{"formula": "amorphous Er0.6Mg0.4O1.3 on 4H-SiC", "xc": "ML-r²SCAN with hybrid band edges", "remark": "a learned potential made the glass; this method failed a lab check; 4f levels left out", "conduction band discontinuity ΔE_c (positive if higher in Er0.6Mg0.4O1.3) [eV]": 0.0}
{"formula": "amorphous LaVO4 on InGaAs2", "xc": "ML-r²SCAN with hybrid band edges", "remark": "a learned potential made the glass; this method failed a lab check", "conduction band discontinuity ΔE_c (positive if higher in LaVO4) [eV]": 2.1}
{"formula": "a-Ta0.6Ga0.4O2.1 gate dielectric on MoS2 monolayer", "xc": "ML-r²SCAN with hybrid band edges", "remark": "a learned potential made the glass; this method failed a lab check", "conduction band discontinuity ΔE_c (positive if higher in Ta0.6Ga0.4O2.1) [eV]": 1.4}
{"formula": "a-La0.6Zr0.4O1.7 gate dielectric on SiGe3", "xc": "ML-r²SCAN with hybrid band edges", "remark": "a learned potential made the glass; this method failed a lab check", "conduction band discontinuity ΔE_c (positive if higher in La0.6Zr0.4O1.7) [eV]": 2.4}
{"formula": "a-PTaO4 gate dielectric on GaAs", "xc": "ML-r²SCAN with hybrid band edges", "remark": "a learned potential made the glass; this method failed a lab check", "conduction band discontinuity ΔE_c (positive if higher in PTaO4) [eV]": 1.6}
{"formula": "a-Al2Mg2O5 gate dielectric on GaAs", "xc": "ML-r²SCAN with hybrid band edges", "remark": "a learned potential made the glass; this method failed a lab check", "conduction band discontinuity ΔE_c (positive if higher in Al2Mg2O5) [eV]": 1.9}
{"formula": "a-TiO2 gate dielectric on 3C-SiC", "xc": "ML-r²SCAN with hybrid band edges", "remark": "a learned potential made the glass; this method failed a lab check", "conduction band discontinuity ΔE_c (positive if higher in TiO2) [eV]": 0.7}
{"formula": "a-Hf0.7Lu0.3O1.85 gate dielectric on MoS2 monolayer", "xc": "ML-r²SCAN with hybrid band edges", "remark": "a learned potential made the glass; this method failed a lab check", "conduction band discontinuity ΔE_c (positive if higher in Hf0.7Lu0.3O1.85) [eV]": 2.7}